- Ba0.5Ca0.5Sn0.5Ti0.5O3/PbGe0.5Ti0.5O3 (substrate: PbSnO3(001)): an ML model of a dielectric-dependent hybrid+SOC (remark: this method failed a lab check) electron barrier from the first layer into the second -0.57 eV